Properties predicted by machine learning for real and hypothetical materials (not simulated directly).

Sr<sub>3</sub>NiSi<sub>2</sub> (Pnma); ML-DFT-r2SCAN; E<sub>f</sub>: -0.4 eV atom⁻¹
LiBaAl<sub>3</sub>N<sub>4</sub> (Cm), K<sub>Ba</sub> defect; ML-DFT-HSE06 (remark: further charges may be stable); E(0/1-) - E<sub>VBM</sub>: 0.5 eV
Sr2AuZn4Ga3 (P-4m2), Ga and Au on each other's sites, charge: 0; ML-DFT-r2SCAN; site-exchange energy for two neighboring atoms: -0.1 eV
CuFe(CO<sub>3</sub>)<sub>2</sub> (I4mm), calculated at 300 K; ML-r²SCAN+U; phonon thermal conductivity of the isotopically pure crystal: 4 W m-1 K-1
CdInPSe (R3m), substitutional vanadium impurity at the In site; an ML model of the study of a defect (r²SCAN+rVV10, against HSE06's band edges) (remark: further charges may be stable); defect formation energy for a midgap Fermi level, minimized over the allowed atomic chemical potentials: 1.5 eV
Ba3Ge2P2 (P21/m), (001) surface; ML-r²SCAN+rVV10; surface formation energy: 0.6 J/m2
(10-10)-oriented Mn<sub>4</sub>GaFePd<sub>2</sub> surface (P6<sub>3</sub>/mmc); ML-RPBE; DFT (RPBE) adsorption energy for C*: 1.9 eV
Mo(110) contact to ML WSe<sub>2</sub>; ML-r²SCAN+rVV10; ideal work of separation (unrelaxed): 1.3 J/m2
Cs<sub>3</sub>FeTe<sub>3</sub> (P2<sub>1</sub>/c); ML-r²SCAN+rVV10 (remark: without LO-TO splitting); ω<sub>max</sub>(Γ): 223 cm⁻¹
ZnTe<sub>0.125</sub>Se<sub>0.875</sub>/Ga<sub>0.5625</sub>Al<sub>0.4375</sub>As heterojunction, coherently strained to (001)-oriented In<sub>0.875</sub>Al<sub>0.125</sub>As; ML-HSE06+SOC (remark: this method failed a lab check); conduction band step from the first layer to the second layer: 0.0 eV
a-Ho<sub>0.8</sub>Ta<sub>0.2</sub>O<sub>1.7</sub>/ML MoS<sub>2</sub> interface; ML-r²SCAN with hybrid band edges (remark: a learned potential made the glass; this method failed a lab check; 4f levels left out); conduction-band offset ΔE<sub>c</sub> (insulator relative to the semiconductor): 3.2 eV
Te<sub>7</sub>Ru<sub>2</sub>PtAu<sub>4</sub> (P2/m); ML-DFT-r2SCAN; plasma frequency ω<sub>p</sub>: 2.1 eV
Au<sub>2</sub>AgSn (Pmmn); ML-DFT-r2SCAN; plasma frequency ω<sub>p</sub>: 6.7 eV
Ca<sub>2</sub>MgGa<sub>2</sub>P<sub>4</sub> (C2/m), Ga<sub>Mg</sub> defect, in the growth limit that most favours this defect; ML-r²SCAN with HSE06 band edges (remark: further charges may be stable); E<sub>form</sub> (E<sub>F</sub> at midgap): 0.8 eV
Ca<sub>5</sub>SeS<sub>4</sub> (I4/mmm), Au<sub>Se</sub> defect; ML-r²SCAN with HSE06 band edges (remark: further charges may be stable); E(0/1-) - E<sub>VBM</sub>: 1.7 eV
cubic ZrIr<sub>3</sub>(100)/tetragonal KN<sub>3</sub>(112) Schottky contact; ML-r²SCAN+rVV10 with HSE06 band edges (remark: this method failed a lab check); Φ<sub>Bn</sub>: 2.4 eV
LaAl6Ag2 (P4/mmm); ML-DFT-r2SCAN; predicted band gap: 0.0 eV
SnPO<sub>3</sub>Cl<sub>3</sub> (Pm); ML-DFT-r2SCAN; E<sub>f</sub>: -1.6 eV atom⁻¹
melt-quenched amorphous 50Al<sub>2</sub>O<sub>3</sub>·17Y<sub>2</sub>O<sub>3</sub>·11.6La<sub>2</sub>O<sub>3</sub>·21.4BaO; ML-DFT-r2SCAN (remark: a learned potential made the glass); static dielectric constant: 13
Ba<sub>3</sub>PaO<sub>6</sub> (R-3); ML-DFT-r2SCAN; plasma frequency ω<sub>p</sub>: 0.7 eV
SrLa<sub>5</sub>Fe<sub>8</sub>Sm<sub>2</sub>O<sub>24</sub> (P-4m2); ML-DFT-r2SCAN; compression modulus: 179 GPa
AgSn<sub>2</sub> (P6<sub>3</sub>/mmc), Ag/Sn site exchange, charge: 0; ML-DFT-r2SCAN; site-exchange energy for two neighboring atoms: 0.6 eV
Rb3AuGe4 (Pmmn), N on Ge's site, in the growth that favours it most; ML-r²SCAN with HSE06 band edges (remark: further charges may be stable); E<sub>form</sub> (E<sub>F</sub> at midgap): 2.3 eV
Rb<sub>2</sub>PtTe<sub>8</sub>Se<sub>8</sub> (P-4b2), temperature: 300; ML-r²SCAN+rVV10; average LTC at 300 K excluding isotope scattering, from r2SCAN Boltzmann transport calculations: 0.26 W m-1 K-1